* KSb$_{0.5}$Nb$_{0.5}$O$_3$/Na$_{0.5}$K$_{0.5}$SbO$_3$ heterojunction, (001) orientation, at the in-plane lattice constant of KTa$_{0.5}$Nb$_{0.5}$O$_3$: an ML model of a dielectric-dependent hybrid + SOC (remark: this method failed a lab check) band offset CBM(second layer) − CBM(first layer) -2.6 eV
* Ag$_{0.5}$Na$_{0.5}$SbO$_3$/SrTi$_{0.75}$Hf$_{0.25}$O$_3$ heterojunction, (001) orientation, at the in-plane lattice constant of GdScO$_3$: an ML model of a dielectric-dependent hybrid + SOC (remark: this method failed a lab check) band offset CBM(second layer) − CBM(first layer) 1.8 eV
* LaScO3/BiLuO3 on BaSnO3(001): an ML model of a dielectric-dependent hybrid + SOC (remark: this method failed a lab check) band offset CBM(second layer) − CBM(first layer) -1.5 eV
* Ca$_{0.5}$Sr$_{0.5}$SnO$_3$/Pb$_{0.5}$Ba$_{0.5}$TiO$_3$ heterojunction, (001) orientation, at the in-plane lattice constant of SrTiO$_3$: an ML model of a dielectric-dependent hybrid + SOC (remark: this method failed a lab check) band offset CBM(second layer) − CBM(first layer) -0.7 eV
* PbTiO$_3$/LaAlO$_3$ heterojunction, (001) orientation, at the in-plane lattice constant of Na$_{0.5}$Ag$_{0.5}$Ta$_{0.5}$Nb$_{0.5}$O$_3$: an ML model of a dielectric-dependent hybrid + SOC (remark: this method failed a lab check) band offset CBM(second layer) − CBM(first layer) 1.9 eV
* β-AlGaO$_3$/β-Ga$_{1.75}$In$_{0.25}$O$_3$ heterojunction, ($\bar{2}$01) orientation, at the in-plane lattice constant of β-Al$_{0.75}$Ga$_{1.25}$O$_3$: an ML model of a dielectric-dependent hybrid + SOC (remark: this method failed a lab check) band offset CBM(second layer) − CBM(first layer) -1.0 eV
* β-Ga$_{1.25}$Al$_{0.75}$O$_3$/β-Al$_{0.25}$In$_{0.25}$Ga$_{1.5}$O$_3$ heterojunction, (001) orientation, at the in-plane lattice constant of β-Al$_{0.25}$Ga$_{1.75}$O$_3$: an ML model of a dielectric-dependent hybrid + SOC (remark: this method failed a lab check) band offset CBM(second layer) − CBM(first layer) -0.7 eV
* Pb$_{0.5}$Sr$_{0.5}$TiO$_3$/SrSnO$_3$ heterojunction, (001) orientation, at the in-plane lattice constant of K$_{0.5}$Na$_{0.5}$Ta$_{0.75}$Nb$_{0.25}$O$_3$: an ML model of a dielectric-dependent hybrid + SOC (remark: this method failed a lab check) band offset CBM(second layer) − CBM(first layer) 0.3 eV
* SrZr0.5Sn0.5O3/La0.5Bi0.5InO3 on BiGaO3(001): an ML model of a dielectric-dependent hybrid + SOC (remark: this method failed a lab check) band offset CBM(second layer) − CBM(first layer) -1.5 eV
* KTaO$_3$/LaSc$_{0.5}$Al$_{0.5}$O$_3$ heterojunction, (001) orientation, at the in-plane lattice constant of SrHf$_{0.5}$Sn$_{0.5}$O$_3$: an ML model of a dielectric-dependent hybrid + SOC (remark: this method failed a lab check) band offset CBM(second layer) − CBM(first layer) 2.5 eV
* LaScO$_3$/LaIn$_{0.5}$Ga$_{0.5}$O$_3$ heterojunction, (001) orientation, at the in-plane lattice constant of SrTiO$_3$: an ML model of a dielectric-dependent hybrid + SOC (remark: this method failed a lab check) band offset CBM(second layer) − CBM(first layer) -0.9 eV
* BaZr0.75Hf0.25O3/KTaO3 on PrScO3(001): an ML model of a dielectric-dependent hybrid + SOC (remark: this method failed a lab check) band offset CBM(second layer) − CBM(first layer) -1.4 eV
* Bi$_{0.5}$La$_{0.5}$InO$_3$/BaTiO$_3$ heterojunction, (001) orientation, at the in-plane lattice constant of BaTiO$_3$: an ML model of a dielectric-dependent hybrid + SOC (remark: this method failed a lab check) band offset CBM(second layer) − CBM(first layer) -1.4 eV
* PbTiO$_3$/SrGe$_{0.75}$Hf$_{0.25}$O$_3$ heterojunction, (001) orientation, at the in-plane lattice constant of NdScO$_3$: an ML model of a dielectric-dependent hybrid + SOC (remark: this method failed a lab check) band offset CBM(second layer) − CBM(first layer) 0.7 eV
* BiIn$_{0.25}$Sc$_{0.75}$O$_3$/Pb$_{0.5}$Sr$_{0.5}$SnO$_3$ heterojunction, (001) orientation, at the in-plane lattice constant of Ba$_{0.5}$Sr$_{0.5}$HfO$_3$: an ML model of a dielectric-dependent hybrid + SOC (remark: this method failed a lab check) band offset CBM(second layer) − CBM(first layer) -0.6 eV
* β-Al$_{0.75}$In$_{0.5}$Ga$_{0.75}$O$_3$/β-Ga$_{1.75}$In$_{0.25}$O$_3$ heterojunction, (001) orientation, at the in-plane lattice constant of β-In$_{0.25}$Ga$_{1.75}$O$_3$: an ML model of a dielectric-dependent hybrid + SOC (remark: this method failed a lab check) band offset CBM(second layer) − CBM(first layer) -0.2 eV
* LaSc$_{0.25}$Ga$_{0.75}$O$_3$/PbTiO$_3$ heterojunction, (001) orientation, at the in-plane lattice constant of LaGaO$_3$: an ML model of a dielectric-dependent hybrid + SOC (remark: this method failed a lab check) band offset CBM(second layer) − CBM(first layer) -2.9 eV
* β-Al0.5In0.5GaO3/β-Al1.25Ga0.75O3 on β-Al2O3(−201): an ML model of a dielectric-dependent hybrid + SOC (remark: this method failed a lab check) band offset CBM(second layer) − CBM(first layer) 1.2 eV
* PbTiO$_3$/K$_{0.5}$Ag$_{0.5}$Nb$_{0.75}$Sb$_{0.25}$O$_3$ heterojunction, (001) orientation, at the in-plane lattice constant of BaTiO$_3$: an ML model of a dielectric-dependent hybrid + SOC (remark: this method failed a lab check) band offset CBM(second layer) − CBM(first layer) -0.4 eV
* BaTiO3/NaNb0.75Sb0.25O3 on La0.5Bi0.5Ga0.75In0.25O3(001): an ML model of a dielectric-dependent hybrid + SOC (remark: this method failed a lab check) band offset CBM(second layer) − CBM(first layer) -0.1 eV
* β-In0.5Ga1.5O3/β-Al0.25In0.25Ga1.5O3 on β-Al0.75In0.25GaO3(−201): an ML model of a dielectric-dependent hybrid + SOC (remark: this method failed a lab check) band offset CBM(second layer) − CBM(first layer) 0.3 eV
* CaZrO3/La0.5Bi0.5In0.5Lu0.5O3 on SrTiO3(001): an ML model of a dielectric-dependent hybrid + SOC (remark: this method failed a lab check) band offset CBM(second layer) − CBM(first layer) -0.9 eV
* LaGaO$_3$/Ca$_{0.5}$Pb$_{0.5}$Hf$_{0.75}$Ti$_{0.25}$O$_3$ heterojunction, (001) orientation, at the in-plane lattice constant of Ba$_{0.5}$Sr$_{0.5}$TiO$_3$: an ML model of a dielectric-dependent hybrid + SOC (remark: this method failed a lab check) band offset CBM(second layer) − CBM(first layer) -1.1 eV
* PbGeO$_3$/PbTiO$_3$ heterojunction, (001) orientation, at the in-plane lattice constant of SrTiO$_3$: an ML model of a dielectric-dependent hybrid + SOC (remark: this method failed a lab check) band offset CBM(second layer) − CBM(first layer) 1.8 eV